Estimates, from a fitted model

For each compound: ML-estimated thermal conductivity k [W/mK]; ML-estimated θ_D [K]; ML-estimated highest phonon frequency [wavenumbers]; ML-estimated enthalpy of formation [eV/atom]
Eu7Sm6O18: 3.69, 370, 519, -3.6
PbH8Al4I4 [P-421c]: 1.85, 160, 1845, -0.33
CaIrSi2.7B0.3: 11.2, 350, 592, -0.64
ISOF3: 0.98, 130, 1191, -1.3
TlPCuS3: 0.70, 200, 563, -0.40
Ga3ClO4: 6.1, 430, 794, -2.1
AgGa0.78Sn1.22S4: 0.92, 230, 386, -0.57
MnHo6O2: 1.71, 250, 330, -1.4
AuP2: 2.69, 280, 485, -0.13
Ba0.06Eu0.94O0.96 [Fm-3m]: 2.15, 340, 244, -3.1
In0.09Ga0.91N: 34.3, 590, 711, -0.65
Sc0.95Gd0.05BO3: 13.2, 680, 1309, -3.4
Cu0.44K0.11Ag0.4InTe2: 1.08, 170, 186, -0.36
ZnBe: 117, 570, 438, -0.06
Fe4ZrO3F9: 3.06, 420, 735, -2.7
As5Ni12: 12.2, 330, 293, -0.31